Surrogate-model predictions

We ran ML-r2SCAN+rVV10 on Cmcm Sr2Ta2O7(010) on I-42m Cu2CdSnS4(001) and found that its work of separation per unit area is 0.43 J m-2.
When Cr3C2(001)/Ba2ZrS4(001) is calculated with ML-r2SCAN+rVV10 (remark: this method failed a lab check: work of separation), the work of separation per unit area is 1.64 J m-2.
When Ti3AlC(111)/InF3(0001) is calculated with ML-r2SCAN+rVV10 (remark: this method failed a lab check: work of separation), the work of separation per unit area is 3.17 J m-2.
We ran ML-r2SCAN+rVV10 on LaH2(111)/Ti2GaC(0001) and found that its work of separation per unit area is 2.2 J m-2.
We ran ML-r2SCAN+rVV10 on PdGe(111)/Nd(0001) and found that its work of separation per unit area is 2.91 J m-2.
When WN(0001)/ErMg(110) is calculated with ML-r2SCAN+rVV10, the work of separation per unit area is 4.88 J m-2.
When ScB12(110)/RuSi(110) is calculated with ML-r2SCAN+rVV10 (remark: this method failed a lab check: work of separation), the work of separation per unit area is 3.37 J m-2.
When KCl(110)/CuGaSe2(110) is calculated with ML-r2SCAN+rVV10, the work of separation per unit area is 0.34 J m-2.